ML-r²SCAN gives Y2Au on 6H-SiC(000-1) an interface energy per unit area of 1.29 J/m². ML-r²SCAN+rVV10 predicts that melt-quenched amorphous Zn-Ge-Al-In-O (cation ratio Zn:Ge:Al:In = 55:23:12:10) (remark: a learned potential made the glass) has a ρ of 5.11 g/cm3. an ML model of the study of adsorption in HSE06 (starting from r²SCAN's structures) gives a (110)-oriented Ba₂TiS₄ surface (P2₁/c) a ΔE_H* (HSE06) of 0.72 eV. ML-r²SCAN and r²SCAN+rVV10 gives Mg₂Ga₂Te₄S (P3̄m1) an electronic part of the relative permittivity (ε_el) of 7.87. an ML model of a dielectric-dependent hybrid with spin–orbit coupling predicts that SrHf0.5Sn0.5O3/Ca0.5Pb0.5Zr0.5Sn0.5O3 on BaSn0.5Ti0.5O3(001) (remark: this method failed a lab check) has a band offset CBM(Ca₀.₅Pb₀.₅Zr₀.₅Sn₀.₅O₃) − CBM(SrHf₀.₅Sn₀.₅O₃) of -0.90 eV. ML-r²SCAN+rVV10 with HSE06 band edges gives a cubic ZnS (100)/Ba₃SiO₅ (110) junction, fit 2 a band offset VBM(ZnS) − VBM(Ba₃SiO₅) of 0.41 eV. an ML model of a learned potential gives melt-quenched amorphous silicon-arsenic-tellurium-selenium (8 at.% Si, 30 at.% As, 42 at.% Te and 20 at.% Se) a ρ of 4.75 g/cm3. ML-r²SCAN+rVV10 with HSE06 band edges gives Ti₂AlC (0001) on CuGaSe₂ (101) (remark: this method failed a lab check) a Schottky barrier Φ_n of 0.45 eV. ML-DD-RSH-CAM gives an O vacancy (VO) in MgFe₁₀O₁₆ (R3m) (remark: further charges may be stable) a donor level (1+/0) above E_v of 3.05 eV. ML-r²SCAN predicts that PtTi₄N₃ (Cmcm) has a bare plasma frequency ω_pl of 3.60 eV. ML-r²SCAN+rVV10 predicts that the Bi_Te + Te_Bi antisite pair in BiFeTe (Pnma) (charge: 0) has an energy required to interchange two atoms on nearby lattice sites of 0.51 eV. ML-r²SCAN+rVV10 gives a (11̄2)-oriented Ba₃VSe₅ surface (Pnma) a surface energy of 0.53 J/m². ML-r²SCAN+rVV10 with HSE06 band edges gives 1L-ZrSe₃ supported on TaC (100) (remark: this method failed a lab check) a Schottky barrier Φ_n of 0.37 eV. an ML model of a dielectric-dependent hybrid with spin–orbit coupling gives Ba₀.₅Pb₀.₅HfO₃/PbZrO₃, coherently strained to (001)-oriented SrZr₀.₅Ti₀.₅O₃ (remark: this method failed a lab check) a band offset CBM(PbZrO₃) − CBM(Ba₀.₅Pb₀.₅HfO₃) of -0.34 eV. ML-r²SCAN predicts that CsTlAg₂F₆ (R3) has an electron effective mass m* of 0.59 m_0. ML-r²SCAN gives a film of LaNi₃ on AlGaSb₂ (001) an interface energy per unit area of -0.77 J/m². ML-r²SCAN gives Nb at infinite dilution in Pd an enthalpy of dissolution of the solute from its elemental form of -2.61 eV. ML-r²SCAN+rVV10 and PBEsol+U predicts that SiAsSe3 (R-3) has an electronic part of the relative permittivity (ε_el) of 9.5. ML-r²SCAN gives HgCd₂BeSb₄ (Pc) an incompressibility of 48.5 GPa. ML-r²SCAN+rVV10 with HSE06 band edges predicts that a Ba-for-Cu substitution (BaCu) in AgCuCdGeSe₄ (I4̄) (remark: further charges may be stable) has a donor level (1+/0) above E_v of 0.81 eV. ML-r²SCAN+U gives Ta16VCu9SnO50 (Pm) a predicted energy band gap of 0.92 eV. ML-r²SCAN and r²SCAN+rVV10 gives ScOBr (Pmmn) a static dielectric constant κ of 10.0. ML-r²SCAN predicts that Fr₂Pa₂O₅F₂ (I4/mmm) has an electron effective mass m* of 17.8 m_0. ML-r²SCAN predicts that the (111) surface of Nd3PbO (Pm-3m) has a surface energy of 0.88 J/m².